Approximate values: calculated results with some random noise added.

Q: What is the approximate PBE0 E(-5/-6) - E_VBM for Y at the Hf position neighboring Ta at the Hf position (Y(Hf)–Ta(Hf)) in hafnia (Pca21) (remark: some electrons of Ta_Hf–Y_Hf(-5) may be the host's own; Ta_Hf–Y_Hf(-5) may not be converged; some electrons of Ta_Hf–Y_Hf(-6) may be the host's own; Ta_Hf–Y_Hf(-6) may not be converged)? A: about 6.08 eV.
The approximate HSE06 functional places the E(0/-1) - E_VBM for an interstitial F atom neighboring N at the O position (F(i)–N(O)) in c-indium(III) oxide (remark: N_O–F_i(0) can rearrange into a lower defect; the host may rearrange around N_O–F_i(0); N_O–F_i can rearrange into a lower defect) at about 2.7 eV.
Result for Sc at the Si position neighboring Al at the Si position (Sc(Si)–Al(Si)) in 4H-silicon carbide (P63mc), approximate HSE06 level, E(-1/-2) - E_VBM: 1.2 eV.
The E(+1/0) - E_VBM that approximate r2SCAN assigns to a N vacancy neighboring Al at the Ga position (V(N)–Al(Ga)) in gallium nitride is 2.49 eV.
The entry for As on Ge's site next to As on Ge's site in rutile GeO2 (P42/mnm) (remark: at or just beyond a band edge in HSE06) records the approximate r2SCAN E(0/-2) - E_VBM as about 3.3 eV.
We consider Zn at the Ga position neighboring Mn at the Ga position (Zn(Ga)–Mn(Ga)) in gallium nitride, for which the approximate HSE06 E(+1/0) - E_VBM is 1.48 eV.
